{"formula": "amorphous Ta37Sr35As28 oxide", "xc": "ML-HSE", "remark": "a learned potential made the glass", "predicted gap with tail states [eV]": 4.90}
{"formula": "Ag(001)/C-terminated ζ-Fe2N-type W2C(110) stack", "xc": "ML-r2SCAN+rVV10", "remark": "this method failed a lab check", "work of separation [J/m²]": 1.99}